Output of a DFT surrogate for real and hypothetical materials (not simulated directly):

We ran ML-r2SCAN+rVV10 on the Sb(01-12)/GeSe monolayer junction and found that its work of separation without relaxation is 0.4 J/m². We ran ML-r2SCAN+U on AcBiO3 (No. 62) and found that its average electron effective mass is 1.0 m_e. We ran ML-r2SCAN on a learned potential's paths on La vacancy migration in LaTe (No. 194) (path: the easiest) and found that its activation barrier for hopping is 1.6 eV. We ran ML-r2SCAN+rVV10 on amorphous AlGeAsSb (atomic ratio Al:Ge:As:Sb = 22:39:16:23) (remark: a learned potential made the glass) and found that its Young's modulus E is 63 GPa. When Cs2ErGa3Se20 (No. 19) (temperature: 300) is calculated with ML-r2SCAN+rVV10, the directionally averaged lattice thermal conductivity κl at 300 K for a monoisotopic composition (Peierls–Boltzmann equation, r2SCAN) is 0.4 W/m·K. When Mg2Ni3O8 (No. 12) is calculated with ML-r2SCAN+U (remark: without LO-TO splitting), the highest Γ-point phonon frequency is 715 cm-1. When IO7PrScY3 (No. 64) is calculated with ML-r2SCAN, the directionally averaged lattice thermal conductivity κl at 300 K for a monoisotopic composition (Peierls–Boltzmann equation, r2SCAN) is 4 W/m·K. When the Zr–Y exchange defect in Ge4Y2Zr3 (No. 160) (charge: 0) is calculated with ML-r2SCAN, the formation energy of a pair of neighbouring anti-site defects is 0.2 eV. We ran ML-r2SCAN+rVV10 on BiNO4 (No. 39) and found that its estimated VBM–CBM gap is 3.2 eV. We ran ML-r2SCAN on AuIn3NaPb (No. 129) and found that its electrical resistivity at 300 K is 29 μΩ cm. When the InGaP (In content 81.25%)/AlAsSb (Sb content 12.5%) heterojunction, pseudomorphic on InP(110) is calculated with ML-HSE06 + SOC (remark: this method failed a lab check), the CBO (second layer − the first layer) is 0.5 eV. When a crystalline V/a-HfSiO4 gate stack is calculated with ML-r2SCAN (remark: a learned potential made the glass), the ideal work of separation with unrelaxed surfaces is 2.8 J/m². When Al3Sr on amorphous Al2O3 is calculated with ML-r2SCAN (remark: a learned potential made the glass; this method failed a lab check), the Φm,eff is 3.4 eV. When Ca2Sc8Zn (No. 12) is calculated with ML-r2SCAN, the bulk modulus is 44 GPa. We ran ML-r2SCAN+rVV10 on amorphous GeAsTe (atomic ratio Ge:As:Te = 4:18:78) (remark: a learned potential made the glass) and found that its ΔEf is 0.1 eV/atom. We ran ML-r2SCAN on CuCrO2 (R-3m) and found that its static dielectric constant is 9.